Neither calculated nor measured, every value below is a machine-learned model's estimate of what the named method would find. Some random noise has been added.

We report the ML-r²SCAN relaxed separation work for the gold (111)/corundum-type gallium oxide (112̄0) stack with carbon at an areal density of 11.7 nm^-2 between the layers (remark: not checked against measurements) as 0.1 J/m2.
Our ML-r2SCAN+rVV10 estimate of the relaxed separation work for the gold (111)-on-Co-terminated cobalt monosilicide (111) interface carrying carbon at 5.0 atoms per nm² (remark: this method has passed no lab check, and failed one on pairs that react) is 1.95 J/m2.
Based on ML-r2SCAN+rVV10, the relaxed adhesion energy (work per area to split the interface, minimized over which surface keeps the impurity) for the nickel (111)/polar orthorhombic hafnia-type zirconia (100) interface after the addition of sulfur at 0.40 monolayer coverage (remark: this method failed a lab check: a work of adhesion's change between two substrates) is estimated at 0.40 J/m2.
In this work, the work of separation (relaxed separated slabs minus the joined interface, per unit area, with the impurity on its preferred side) for the ruthenium aluminide (110)/ditungsten carbide (111) stack with nitrogen at an areal density of 6.8 nm^-2 between the layers (remark: this method has passed no lab check, and failed one on pairs that react) at the ML-r2SCAN+rVV10 level is 2.8 J/m2.
